## Pt$_5$As$_4$ (102) in Pnma
ML-r²SCAN+rVV10 results
surface energy: 1.14 J/m²

## La$_5$InS$_4$ in I4/m
ML-r²SCAN results
resistivity at 300 K: 38.5 μΩ cm

## CuAu$_8$Ge$_2$ (131) in C2/m
ML-r²SCAN results
work function: 4.89 eV

## As3Ba9Ga3HfN14Sr in P-1, no. 2
ML-r²SCAN results
predicted band gap: 1.43 eV

## C11H13N5 in P-1
ML-r²SCANh results
remark: without LO-TO splitting
highest zone-center phonon frequency: 3233 cm⁻¹

## crystalline Ag$_3$Ti gate on ZrO$_2$
ML-r²SCAN results
remark: a learned potential made the glass; this method failed a lab check
effective work function: 3.83 eV

## NiYSb in F-43m, (110) surface
ML-r²SCAN+rVV10 results
ionization potential: 3.72 eV

## Rb$_3$CdH$_5$ in I4/mcm
ML-r²SCAN results
mean electron effective mass: 0.85 electron masses

## amorphous Ta$_{0.53}$Y$_{0.25}$Si$_{0.22}$O$_{1.07}$N$_{0.713}$
ML-r²SCAN results
remark: a learned potential made the glass
formation energy: -2.32 eV/atom

## Sc$_6$ReAuN$_5$ (101) in Pm
ML-r²SCAN results
surface energy: 1.48 J/m²

## amorphous 72HfO$_2$–14.3Nb$_2$O$_5$–13.7GeO$_2$ (mol%)
ML-r²SCAN results
remark: a learned potential made the glass
static dielectric constant: 18.1

## K$_2$MgTh$_2$Po$_6$ in C2/m
ML-r²SCAN+rVV10 results
mean electron effective mass: 0.84 electron masses

## Si2Ag3Sn3Ge4Te12 in C2
ML-r²SCAN+rVV10 results
shear modulus: 14.1 GPa

## amorphous Nb$_{0.56}$Ta$_{0.44}$O$_{1.522}$N$_{0.652}$
ML-r²SCAN+rVV10 results
remark: a learned potential made the glass
Young's modulus: 114 GPa

## YbInNiPoAu in C222$_1$
ML-r²SCAN, quasi-harmonic to first order results
mean linear thermal expansion at 300 K by r2SCAN: 15.9 10⁻⁶/K

## YZr$_3$ZnCu$_2$Rh (0001) in R$\bar{3}$m
ML-r²SCAN+rVV10 results
work function: 3.06 eV

## YbZn3 in Pmmn, (201) surface
ML-PBEsol results
work function: 3.72 eV

## Ca$_3$Zn$_2$Cr$_6$O$_{17}$ in P6$_3$mc
ML-r²SCAN+U results
shear modulus: 52 GPa

## C7H5N in I-43m
ML-r²SCAN+rVV10 results
shear modulus: 4.75 GPa

## film of BScO$_3$ on 3C-SiC
ML-r²SCAN with hybrid band edges results
remark: a learned potential made the glass; this method failed a lab check
electron barrier: 3.04 eV

## Zr$_7$Cd$_9$O$_{23}$ in P3m1
ML-r²SCAN and r²SCAN+rVV10 results
electronic permittivity: 4.70

## Y$_{0.5}$Bi$_{0.5}$ScO$_3$/PbHfO$_3$ heterojunction, strained to SrTiO$_3$ (001)
an ML model of a dielectric-dependent hybrid+SOC results
remark: this method failed a lab check
hole barrier from the first layer into the second: 0.22 eV

## K$_2$V$_3$O$_8$ in P4bm
ML-r²SCAN+rVV10 results
predicted band gap: 1.14 eV

## H$_{14}$PbC$_{16}$O$_{10}$ in P3$_2$21
ML-HSE06, on the structure from r²SCAN results
electronic permittivity in HSE06: 2.87